Calculated results with some random noise added

We ran approximate HSE06 on Re on W's site next to interstitial H in 2H-WSe2 in P63/mmc (remark: the donor level of Re_W is probably too deep) and found that its binding energy (positive if they attract) (Re_W(+1) + H_i(+1) → Re_W–H_i(+2)) is -0.65 eV.
When the Mg<sub>Ga</sub>–Mg<sub>Ga</sub> center in wurtzite gallium mononitride is calculated with approximate HSE06, the binding energy (positive if they attract) (Mg_Ga(-1) + Mg_Ga(-1) → Mg_Ga–Mg_Ga(-2)) is -0.67 eV.
When Si on Zn's site next to interstitial H in wurtzite ZnO in P63mc is calculated with approximate HSE06, the binding energy (positive if they attract) (between neutral defects) is -0.2 eV.
We ran approximate HSE06 on the H<sub>i</sub>–Sr<sub>Hf</sub> center in baddeleyite-type hafnium(IV) oxide and found that its binding energy (positive if they attract) (Sr_Hf(-2) + H_i(-1) → Sr_Hf–H_i(-3)) is -0.03 eV.